Approximate values: calculated results with some random noise added.

Going by approximate r²SCAN+rVV10 with HSE06 band edges, the EF − Ev at the interface for the NaCl-type InTe(111)/orthorhombic Ag₃AsS₄(010) interface (remark: this method failed a lab check: a barrier's change between two metals on one substrate) should be 1.19 eV.
If you need the average segregation energy per defect for the (134) Σ13 coincidence-site-lattice boundary of copper with an interstitial sulfur atom in hole 1, approximate LDA (VASP, on a learned potential's structure, mesh ang: 32) gives -0.8 eV.
Note on As for Ge in the film (site 5, with 3 Ti, 2 Ge and 1 Si as neighbours) at a contact of amorphous Ti0.33(Si,Ge)0.67 on Si0.5Ge0.5, sample 4: dopant segregation energy referenced to the bulk with approximate r²SCAN (VASP, relaxed) is about -1.12 eV.
Entry for the 2D heterostructure PbFI/TiNBr: approximate r²SCAN+rVV10 with HSE06 band edges conduction band offset (PbFI relative to TiNBr) = 1.20 eV.
At the approximate r²SCAN+rVV10 with HSE06 band edges level, the valence band offset (MgAl₂Se₄ relative to HfS₂) for the 2D heterostructure HfS₂/MgAl₂Se₄ (remark: this method failed a lab check: barrier for holes) is about 1.44 eV.
For substitutional Sc on the Ga site at the InAs/GaSb(001) interface (1.33·10¹⁴ at./cm²), approximate HSE06 gives the energy for Ga-site substitution in the GaSb interior with respect to the main interfacial site as 0.1 eV.
For Ge migration by the interstitial mechanism in ZnTe (F-43m, zinc-blende, charge 0) (remark: The lowest form's or the saddle's largest moves, in the smaller cell and then in HSE06, add up to over 0.8 Å, so HSE06's value is less sure), the 3D migration energy barrier Em expected from approximate HSE06 is 0.93 eV.
Approximate r2SCAN predicts the ideal work of separation with unrelaxed surfaces for a Tl₃Co/a-Al₂O₃ stack (remark: a learned potential made the glass) to be about 0.25 J/m^2.
For a system consisting of Au3Cu on CdS(000-1) (remark: this method failed its lab check), the approximate r²SCAN with HSE06 band edges Ec − EF at the interface is about 0.08 eV.
The approximate r²SCAN with HSE06 band edges number for the EF − Ev at the interface of TiAl/N-terminated diamond(001) (remark: this method failed its lab check) is 1.6 eV.
Q: What is the approximate r²SCAN+rVV10 with HSE06 band edges conduction band offset (GeI₂ relative to BiITe) for the 2D heterostructure GeI₂/BiITe? A: 0.73 eV.
We report the approximate HSE06 metastable (−1/−2) thermodynamic transition level below the conduction band edge for the complex formed by an Al-on-Ti substitution and a Mg-on-Ti substitution in rutile titanium(IV) oxide (remark: sensitive to the host's soft mode) as 2.58 eV.
With approximate r2SCAN, the (+3/+2) thermodynamic transition level above the valence band edge for the complex formed by a C-on-B substitution and a N monovacancy in boron nitride (F4̄3m) (remark: C_B–v_N can rearrange into a lower defect; at or just beyond a band edge in HSE06) is about -0.43 eV.
